{"formula": "Sr₂₁Mg₂Sn₇Se₈S₂₂(001) slab", "sg": "P1̄", "case": "from the bulk band edges", "xc": "ML-r²SCAN+rVV10", "E_vac − E_VBM [eV]": 4.39}
{"formula": "1L-MoSe₂/a-Y₀.₉Hf₀.₁O₁.₅₅ interface", "xc": "ML-r²SCAN with hybrid band edges", "remark": "a learned potential made the glass; this method failed a lab check", "conduction band offset (barrier for electrons) [eV]": 2.99}
{"formula": "Te₃Sr₂YbBiSb₂", "sg": "Amm2", "xc": "ML-DFT-HSE06", "predicted band gap [eV]": 0.03}
{"formula": "CuAu(101) on Sc2Si2O7(110) (thortveitite structure)", "xc": "ML-r²SCAN+rVV10 with HSE06 band edges", "n-SBH [eV]": 2.22}
{"formula": "WP₂(010) covered by Li(111)", "xc": "ML-r²SCAN+rVV10", "remark": "this method failed a lab check", "work of separation [J/m²]": 2.29}
{"formula": "Bi₆TaO₁₂", "sg": "R3̄", "case": "neutral O vacancy, O-rich", "xc": "ML-DFT-r2SCAN", "E_f [eV]": -0.46}
{"formula": "Sc4Co2La5Si4", "sg": "P-42m", "case": "(001) surface", "xc": "ML-DFT-r2SCAN", "surface energy per unit area [J/m²]": 0.74}
{"formula": "Hf₃Ag/a-ZrO₂ interface", "xc": "ML-DFT-r2SCAN", "remark": "a learned potential made the glass; this method failed a lab check", "gate electrode EWF [eV]": 3.71}
{"formula": "MgGa₂SnTe₃As₁₂", "sg": "Cmcm", "xc": "ML-DFT-r2SCAN", "shear modulus [GPa]": 16.6}
{"formula": "NaPuTh₆AuO₉", "sg": "P6̄c2", "xc": "ML-DFT-r2SCAN", "shear modulus [GPa]": 50}
{"formula": "CaFeLu2Ga2O7N", "sg": "Cm", "xc": "ML-r²SCAN+U", "ΔHf [eV/atom]": -2.64}
{"formula": "V₄Fe₂Se₈S", "sg": "Cm", "xc": "ML-HSE06 with spin-orbit coupling where it matters, averaged at 300 K, over all directions", "average effective mass of holes with the HSE06 hybrid functional [m₀]": 1.42}
{"formula": "amorphous silicon aluminum titanium oxynitride (Si₀.₈₃Al₀.₁₃Ti₀.₀₄O₁.₁₇₈N₀.₅₀₅)", "xc": "ML-DFT-r2SCAN", "remark": "a learned potential made the glass", "formation energy E_f [eV/atom]": -2.29}
{"formula": "Y₂Fe₇ReGe₃N₂", "sg": "Cmmm", "xc": "ML-r²SCAN+rVV10", "ΔHf [eV/atom]": -0.40}
{"formula": "Ga₂MgSe₄", "sg": "P3̄m1", "xc": "ML-r²SCAN+rVV10", "bulk modulus [GPa]": 37.9}
{"formula": "InPO₄", "sg": "Pnma", "case": "P vacancy, in the growth that favours it most", "xc": "ML-r²SCAN with HSE06 band edges", "remark": "further charges may be stable", "formation energy for EF in the middle of the band gap [eV]": 7.28}